Machine-learning estimates, not calculations

Formula	Symmetry	System	Theory	Result
alpha-Al₂O₃	R-3c	Ca–Al defect pair (Ca_{Al}–Al_{O})	estimated HSE06 hybrid DFT	pair binding energy for Al_{O}⁵⁺ + Ca_{Al}⁰ → (Al_{O}-Ca_{Al})⁵⁺ (energy cost of separating the pair) 3.47 eV
cubic Y₂O₃	-	Ti–Si defect pair (Ti_{Y}–Si_{Y})	surrogate HSE06 hybrid DFT	pair binding energy for Si_{Y}⁰ + Ti_{Y}⁰ → (Si_{Y}-Ti_{Y})⁰ (energy cost of separating the pair) 0.91 eV
polar orthorhombic HfO₂	Pca2₁	Nb–La defect pair (Nb_{Hf}–La_{Hf})	estimated HSE06 hybrid DFT	pair binding energy for La_{Hf}⁻ + Nb_{Hf}²⁻ → (La_{Hf}-Nb_{Hf})³⁻ (energy cost of separating the pair) 0.08 eV
C-type Sc₂O₃	-	N–C defect pair (Nᵢ–C_{Sc})	ML-estimated HSE06 hybrid DFT	pair binding energy for neutral pair from neutral constituents (energy cost of separating the pair) 4.29 eV
MgO	Fm-3m	Sn on Mg's site next to Y on Mg's site	ML-HSE06 hybrid DFT	pair binding energy for Sn_{Mg}⁻ + Y_{Mg}⁰ → (Sn_{Mg}-Y_{Mg})⁻ (energy cost of separating the pair) 0.95 eV
tetragonal SrTiO3	I4/mcm	Ta on Ti's site next to a vacancy of O	ML-HSE06 hybrid DFT	pair binding energy for Ta_{Ti}⁺ + V_{O}²⁺ → (Ta_{Ti}-V_{O})³⁺ (energy cost of separating the pair) -0.23 eV
diamond cubic Si	Fd-3m	In on Si's site next to interstitial vanadium (V, which isn't a vacancy)	ML-predicted HSE06 hybrid DFT	pair binding energy for neutral pair from neutral constituents (energy cost of separating the pair) 1.54 eV
β-Ga₂O₃	-	Sc–Be defect pair (Sc_{Ga}–Be_{Ga})	surrogate HSE06 hybrid DFT	pair binding energy for Be_{Ga}⁰ + Sc_{Ga}⁰ → (Be_{Ga}-Sc_{Ga})⁰ (energy cost of separating the pair) 0.09 eV
GaN	-	Li–F defect pair (Liᵢ–Fᵢ)	ML-estimated HSE06 hybrid DFT	pair binding energy for Fᵢ⁺ + Liᵢ⁺ → (Fᵢ-Liᵢ)²⁺ (energy cost of separating the pair) 0.01 eV
InGaZnO₄	P2/m	Sc–Ge defect pair (Sc_{Zn}–Ge_{In}), ordered mixed crystal	estimated HSE06 hybrid DFT	pair binding energy for Ge_{In}⁺ + Sc_{Zn}⁺ → (Ge_{In}-Sc_{Zn})²⁺ (energy cost of separating the pair) -0.22 eV
3C-SiC	F-43m	Al on Si's site next to Be on C's site	surrogate HSE06 hybrid DFT	pair binding energy for Al_{Si}⁻ + Be_{C}⁻ → (Al_{Si}-Be_{C})²⁻ (energy cost of separating the pair) -0.33 eV
rhombohedral LaAlO₃	R-3c	interstitial vanadium adjacent to interstitial H	ML-predicted HSE06 hybrid DFT	pair binding energy for Hᵢ⁺ + vanadiumᵢ²⁺ → (Hᵢ-vanadiumᵢ)³⁺ (energy cost of separating the pair) -0.08 eV
A-type La₂O₃	-	Y–S defect pair (Y_{La}–S_{O})	ML-estimated HSE06 hybrid DFT	pair binding energy for neutral pair from neutral constituents (energy cost of separating the pair) 0.33 eV
c-In₂O₃	-	O–O defect pair (Oᵢ–O_{In})	ML-predicted HSE06 hybrid DFT	pair binding energy for O_{In}⁰ + Oᵢ⁰ → (O_{In}-Oᵢ)⁰ (energy cost of separating the pair) 1.82 eV
Si₂N₂O	Cmc2₁	Te–Ga defect pair (Te_{N}–Ga_{Si})	surrogate HSE06 hybrid DFT	pair binding energy for Ga_{Si}⁰ + Te_{N}⁺ → (Ga_{Si}-Te_{N})⁺ (energy cost of separating the pair) 1.84 eV
CdTe	-	S–B defect pair (S_{Te}–B_{Cd})	surrogate HSE06 hybrid DFT	pair binding energy for neutral pair from neutral constituents (energy cost of separating the pair) -0.17 eV
cubic diamond (C)	-	Zn–Co defect pair (Zn_{C}–Co_{C})	ML-estimated HSE06 hybrid DFT	pair binding energy for Co_{C}⁰ + Zn_{C}²⁻ → (Co_{C}-Zn_{C})²⁻ (energy cost of separating the pair) 1.18 eV
rutile SnO₂	P4₂/mnm	Sb–Ca defect pair (Sb_{Sn}–Ca_{Sn})	estimated HSE06 hybrid DFT	pair binding energy for neutral pair from neutral constituents (energy cost of separating the pair) 2.69 eV
zinc-blende GaP	F-43m	Al on Ga's site next to In on Ga's site	surrogate HSE06 hybrid DFT	pair binding energy for Al_{Ga}⁰ + In_{Ga}⁰ → (Al_{Ga}-In_{Ga})⁰ (energy cost of separating the pair) 0.02 eV
baddeleyite (ZrO₂)	-	Si–La defect pair (Si_{O}–La_{Zr})	ML-predicted HSE06 hybrid DFT	pair binding energy for La_{Zr}⁻ + Si_{O}⁻ → (La_{Zr}-Si_{O})²⁻ (energy cost of separating the pair) 0.14 eV
HfZrO₄	Pc	vacancy–S defect pair (V_{Zr}–S_{O}), ordered mixed crystal	estimated HSE06 hybrid DFT	pair binding energy for neutral pair from neutral constituents (energy cost of separating the pair) 6.15 eV
Ge	-	H–Cl defect pair (Hᵢ–Cl_{Ge})	estimated HSE06 hybrid DFT	pair binding energy for Cl_{Ge}⁰ + Hᵢ⁺ → (Cl_{Ge}-Hᵢ)⁺ (energy cost of separating the pair) 2 eV
zinc-blende GaAs	F-43m	Si on Ga's site next to interstitial Li	ML-HSE06 hybrid DFT	pair binding energy for Fermi level in the middle of the gap (energy cost of separating the pair) -0.38 eV
ZnO	-	K–Sn defect pair (Kᵢ–Sn_{Zn})	ML-predicted HSE06 hybrid DFT	pair binding energy for neutral pair from neutral constituents (energy cost of separating the pair) -0.03 eV